Surrogate-model predictions

Q: What does ML-predicted r2SCAN+rVV10 give for R-3m RbLaS2(10-14) on P42/nmc ZrO2(100)?
A: The work of interfacial separation is 0.66 J m⁻².